Machine-learning estimates for real and hypothetical materials.

Crystal  Symmetry  Method  Remark  Result
cubic Na3AsS4  I-43m, no. 217  ML-r2SCAN+rVV10  -  hole mass 1.38 m_e
Hf5Si3/Si(100) interface, with Mo segregated at the interface  -  ML-r2SCAN with HSE06 band edges  this method failed a lab check  electron barrier 0.30 eV